ML estimates for known or invented materials:

ML-r2SCAN with HSE06 band edges gives a Cr3Si contact to GaN (0001) (remark: this method failed a lab check) a Schottky barrier Φn of 0.74 eV.
ML-DFT-r2SCAN gives magnesium in hexagonal close-packed cobalt at 400 K a Gibbs free energy of grain boundary segregation of -0.49 eV.
ML-DFT-r2SCAN gives zirconium diarsenide (ZrAs2) [P4/nmm] a predicted VBM–CBM gap of 0.00 eV.
ML-RPBE gives the (0001) InPt2Ru2 surface [P-3m1] a RPBE-calculated adsorption energy E_ads for CO of -0.92 eV.
ML-r2SCAN with HSE06 band edges predicts that a V3Rh contact to AlGaN2 (0001) (remark: this method failed a lab check) has a Schottky barrier Φn of 0.80 eV.
ML-DFT-r2SCAN predicts that Cu6SiGe [P-6m2] has a shear elastic modulus of 53 GPa.
ML-DFT-r2SCAN gives Fe3La8Mg2VZn10 [P-6m2] a free-carrier plasma frequency of 1.82 eV.
ML-GW (G₀W₀@HSE06) predicts that RbS2Sm [R-3m] (remark: 4f levels left out) has a predicted VBM–CBM gap of 4.12 eV.
ML-r2SCAN+rVV10 predicts that Br2Cs2F7Hg4Pr [Pnma] has a hole effective mass mh* of 1.74 m0.
ML-DFT-HSE06 gives Ca3MnO [P63/mmc] a predicted VBM–CBM gap of 0.00 eV.
ML-DFT-HSE06 gives a Cr monovacancy (VCr) in AlCrLa3S7 [P2_1] (remark: further charges may be stable) a (+/0) level relative to the valence band maximum of 0.23 eV.
ML-HSE06 with spin–orbit coupling predicts that InAs0.9375P0.0625/ZnTe on GaSb(001) (remark: this method failed a lab check) has a barrier height for holes going from the first layer to the second layer of 0.08 eV.